ML estimates (not calculations).

Y0.76Al0.24ON0.333 glass
functional: ML-r²SCAN+rVV10
remark: a learned potential made the glass
density ρ: 4.72 g/cm³

non-crystalline W66Mg34
functional: ML-DFT (r2SCAN)
remark: a learned potential made the glass
density ρ: 12.11 g/cm³

51.5Ta2O5–33.3TiO2–15.2SiO2 glass (mol%)
functional: ML-r²SCAN+rVV10
remark: a learned potential made the glass
density ρ: 6.37 g/cm³

non-crystalline Ti57Ga15Bi13Zr15
functional: ML-DFT (r2SCAN)
remark: a learned potential made the glass
density ρ: 6.46 g/cm³

38.9Al2O3–61.1GeO2 glass (mol%)
functional: ML-r²SCAN+rVV10
remark: a learned potential made the glass
density ρ: 3.82 g/cm³

Ge0.63Hf0.37O1.581N0.279 glass
functional: ML-r²SCAN+rVV10
remark: a learned potential made the glass
density ρ: 6.25 g/cm³

37Al2O3–38.4SiO2–24.7WO3 glass (mol%)
functional: ML-r²SCAN+rVV10
remark: a learned potential made the glass
density ρ: 3.62 g/cm³

Sb21As15Si7Se57 glass
functional: ML-r²SCAN+rVV10
remark: a learned potential made the glass
density ρ: 4.60 g/cm³

71SiO2–29La2O3 glass (mol%)
functional: ML-r²SCAN+rVV10
remark: a learned potential made the glass
density ρ: 4.44 g/cm³

As19Sb51Te30 glass
functional: ML-r²SCAN+rVV10
remark: a learned potential made the glass
density ρ: 5.91 g/cm³

Ge31Sb21In17Se31 glass
functional: ML-r²SCAN+rVV10
remark: a learned potential made the glass
density ρ: 5.55 g/cm³

Si85Zr11Fe4 glass
functional: ML-DFT (r2SCAN)
remark: a learned potential made the glass
density ρ: 4.14 g/cm³

Al0.57Hf0.26Si0.17O1.044N0.447 glass
functional: ML-r²SCAN+rVV10
remark: a learned potential made the glass
density ρ: 5.16 g/cm³

36.3Ta2O5–40TiO2–11.9B2O3–11.9GeO2 glass (mol%)
functional: ML-r²SCAN+rVV10
remark: a learned potential made the glass
density ρ: 5.76 g/cm³

amorphous B76Hf13Co11 oxide
functional: ML-r²SCAN+rVV10
remark: a learned potential made the glass
density ρ: 3.33 g/cm³

amorphous Si6Ge6Se80Te8
functional: ML-r²SCAN+rVV10
remark: a learned potential made the glass
density ρ: 4.21 g/cm³

Si37Ag35Te28 glass
functional: ML-r²SCAN+rVV10
remark: a learned potential made the glass
density ρ: 5.98 g/cm³

Ti0.83B0.17O0.441N0.982 glass
functional: ML-r²SCAN+rVV10
remark: a learned potential made the glass
density ρ: 3.97 g/cm³

45.1Nb2O5–18.9Ta2O5–36.1HfO2 glass (mol%)
functional: ML-r²SCAN+rVV10
remark: a learned potential made the glass
density ρ: 5.87 g/cm³

non-crystalline Sb19Ga81
functional: ML-r²SCAN+rVV10
remark: a learned potential made the glass
density ρ: 5.79 g/cm³

Fe43B36P21 glass
functional: ML-DFT (r2SCAN)
remark: a learned potential made the glass
density ρ: 5.88 g/cm³

amorphous Ni31Se35Ag34
functional: ML-r²SCAN+rVV10
remark: a learned potential made the glass
density ρ: 7.70 g/cm³

Ag26In6Te68 glass
functional: ML-r²SCAN+rVV10
remark: a learned potential made the glass
density ρ: 6.74 g/cm³

As33Se41S26 glass
functional: ML-r²SCAN+rVV10
remark: a learned potential made the glass
density ρ: 3.84 g/cm³